These calculated values have been blurred a little, so none is exact

hafnium dioxide [Pca2_1], Mg_Hf defect
functional: approximate HSE06
remark: the host may rearrange around Mg_Hf(+1); the host may rearrange around Mg_Hf(0)
charge-state transition level (+/0) referenced to the VBM: 0.34 eV